Estimates for ideal, clean interfaces

When a film of LiTl(100) on Zr(10$\bar{1}$1) is calculated with surrogate r²SCAN+rVV10, the interface separation energy is 2.23 J m⁻².

When a film of Ga(100) on NaTmS$_2$(0001) is calculated with surrogate r²SCAN+rVV10 (remark: this method failed a lab check: work of separation), the interface separation energy is 0.6 J m⁻².

When a film of LiBr(100) on CaCl$_2$(110) is calculated with surrogate r²SCAN+rVV10, the interface separation energy is 0.36 J m⁻².

We ran surrogate r²SCAN+rVV10 on a film of Ni$_3$Ge(110) on hexagonal GaN(11$\bar{2}$0) (remark: this method failed a lab check: work of separation) and found that its interface separation energy is 2.63 J m⁻².

We ran surrogate r²SCAN+rVV10 on I41md NbP(103) on Pnma TiSi(210) and found that its interface separation energy is 2.36 J m⁻².

When a film of Hf(0001) on FeCo(110) is calculated with surrogate r²SCAN+rVV10, the interface separation energy is 4.75 J m⁻².

When Pm-3m BaNbO3(110) on I-42m Cu2ZnSiTe4(103) is calculated with surrogate r²SCAN+rVV10 (remark: this method failed a lab check: work of separation), the interface separation energy is 0.93 J m⁻².

We ran surrogate r²SCAN+rVV10 on a film of SrTl(100) on CaAg(001) and found that its interface separation energy is 1.56 J m⁻².